Machine-learning estimates, not calculations

Barium substituting for zirconium paired with germanium at a zirconium site in monoclinic ZrO2 was studied in ML-HSE06, where its pair binding energy (Ba_Zr(-2) + Ge_Zr(0) → Ba_Zr–Ge_Zr(-2)) equals 0.92 eV. Within estimated HSE06, the Y_B-V_B pair in h-BN (remark: shallow levels aren't counted) is found to have a E(0/-1) − E_VBM of 2.58 eV. Substitutional Sn on the Hf site and substitutional La on the Hf site on neighbouring sites in polar orthorhombic HfO2 (Pca21) was studied in surrogate HSE06, where its complex binding energy for total charge -1 equals 0.16 eV. A Br_Te substitution paired with an In atom occupying a Cd site in zinc-blende CdTe was studied in ML-estimated HSE06, where its complex binding energy for total charge +2 equals -0.28 eV. Ti on Mg's site next to interstitial Be in B1 MgO was studied in surrogate HSE06 (remark: shallow levels aren't counted), where its +3/+2 transition level relative to the CBM (downward) equals 3.1 eV. Within ML-estimated r2SCAN, As atom at an interstitial site with charge +1 in WSe2 (P63/mmc) (bulk 2H) is found to have a diffusion barrier of 0.99 eV. A complex of fluorine in place of one oxygen atom and magnesium on the lanthanum site in hexagonal La2O3 was studied in ML-HSE06 (remark: shallow levels aren't counted), where its thermodynamic 0/-2 level above the valence band equals 5.1 eV. Fe substituting Y and migrating via a Y vacancy [-3] in YOF (R-3m) (rhombohedral) was studied in estimated r2SCAN, where its energy barrier for diffusion (excluding formation) equals 2.78 eV. A complex of the Cu-on-Zn substitution and substitutional Lu on the Zn site at nearest-neighbour separation in wurtzite ZnO was studied in estimated HSE06, where its pair binding energy at total charge 0 equals 0.4 eV. Within ML-HSE06, the first-neighbour pair formed by one C atom in place of a host Sn atom and a single C interstitial in rutile SnO2 is found to have a complex binding energy with E_F at the conduction band's bottom of 3.46 eV. Vanadium diffusing interstitially in silicon carbide (SiC) (F4̄3m) (3C, q = +2) was studied in surrogate r²SCAN, where its migration barrier equals 2.71 eV. Within surrogate HSE06, the P_Zr-V_Hf complex in Hf0.5Zr0.5O2 in hafnia's polar orthorhombic form, with Hf and Zr in alternate (001) planes (remark: shallow levels aren't counted) is found to have a ε(0/-3) referenced to the valence band edge of 1.68 eV. The 1NN complex of C at a site normally held by Si with Se occupying one O site in sinoite (Si2N2O) was studied in ML-predicted HSE06, where its reaction energy gain for C_Si(+1) + Se_O(+1) → C_Si–Se_O(+2) equals 1.95 eV. C on In's site next to interstitial Mn in zinc-blende InP was studied in surrogate HSE06, where its reaction energy gain for C_In(+1) + Mn_i(0) → C_In–Mn_i(+1) equals 1.02 eV. Interstitially diffusing Ta in charge state +2 in ZnSe (F-43m) (zinc-blende) was studied in ML-r2SCAN, where its migration barrier equals 1.25 eV. Within ML-r2SCAN, Cl_N with a neighbouring V_N in TiN (rock-salt) is found to have a hopping barrier for long-range diffusion of 3.57 eV. Within surrogate HSE06, iron on the carbon site next to sulfur at a carbon site in diamond is found to have a binding energy (positive if they attract) (between neutral defects) of 3.41 eV. In substituting for Ga next to Li replacing a Ga atom in β-Ga2O3 was studied in estimated HSE06, where its binding energy (positive if they attract) (In_Ga(0) + Li_Ga(-1) → In_Ga–Li_Ga(-1)) equals 0.06 eV. Nb on the Al sublattice directly beside interstitial Co in wurtzite AlN was studied in ML-HSE06, where its pair binding energy at total charge +3 equals -0.97 eV. Interstitial Mn next to interstitial Na in bixbyite Sc2O3 was studied in estimated HSE06, where its charge-conserving binding energy for Mn_i(+4) + Na_i(+1) → Mn_i–Na_i(+5) equals -0.81 eV. A C_i interstitial beside Be on the Al site in rhombohedral LaAlO3 was studied in ML-predicted HSE06 (remark: shallow levels aren't counted), where its energy of the 0/-1 transition below the conduction band bottom equals 1.93 eV. Within surrogate HSE06, the first-neighbour pair formed by one Na atom in place of a host Si atom and one Sn atom in place of a host Si atom in α-quartz SiO2 (P3221) (remark: shallow levels aren't counted) is found to have a transition level above valence band (-1/-2) of 3.73 eV. Within surrogate HSE06, a complex of the gallium vacancy and an extra, interstitial sodium atom in wurtzite GaN (remark: shallow levels aren't counted) is found to have a ε(0/-1) above the valence band maximum of 1.07 eV. Mn on Ga's site next to Nb on Ga's site in zinc-blende GaP (F-43m) was studied in ML-estimated HSE06 (remark: shallow levels aren't counted), where its location of ε(-1/-2) above the valence band edge equals 2.15 eV. A complex of a Cr interstitial and a Li interstitial in diamond cubic Si was studied in ML-estimated HSE06, where its fixed-charge binding energy for Cr_i(+1) + Li_i(+1) → Cr_i–Li_i(+2) equals -0.17 eV. Mo in interstitial configuration in charge state +4 in SnO (P4/nmm) (tetragonal) was studied in ML-r2SCAN, where its migration barrier equals 1.24 eV. One Co atom in an interstitial position as a nearest neighbour of the Nb-on-In substitution in crystalline InGaZnO4, with Ga and Zn ordered in rows was studied in ML-predicted HSE06, where its neutral binding energy equals -0.54 eV. The Be_Si-V_Si pair in hafnon, HfSiO4 was studied in estimated HSE06, where its energy lowering upon pairing, Be_Si(-2) + v_Si(-4) → Be_Si–v_Si(-6) equals -2.2 eV. Within ML-predicted HSE06, the first-neighbour pair formed by the V_Al defect and Ag occupying one Al site in θ-Al2O3 is found to have a E_B (neutral) of 1.06 eV. The nearest-neighbour configuration of Cu on the Ge sublattice and a single P atom replacing Ge in rutile GeO2 was studied in ML-predicted HSE06, where its fixed-charge binding energy for Cu_Ge(-3) + P_Ge(+1) → Cu_Ge–P_Ge(-2) equals 1.59 eV. Within estimated HSE06, the nearest-neighbour pair of Ga at a site normally held by W and Se substituting for S in 2H-WS2 (P63/mmc) is found to have a binding energy for all-neutral constituents of 0.06 eV. Within ML-predicted HSE06, one Li atom in place of a host Be atom as a nearest neighbour of Fe on the Be sublattice in wurtzite BeO is found to have a fixed-charge binding energy for Fe_Be(+1) + Li_Be(-1) → Fe_Be–Li_Be(0) of 0.77 eV.